BaTe2O6 in Cmcm, Cd incorporated on the Te sublattice (Cd(Te))
functional: an ML model of the study of a defect (r2SCAN, against HSE06's band edges, with one trapped carrier's self-interaction removed)
remark: further charges may be stable
defect formation energy (DFE) with EF at the center of the band gap, under defect-favoring growth conditions: 2.5 eV

ThNBr in P4/nmm, vacancy on the Br sublattice (V(Br)), growth conditions most conducive to defect formation
functional: ML-r2SCAN+rVV10 with HSE06 band edges
remark: further charges may be stable
midgap formation energy: -0.1 eV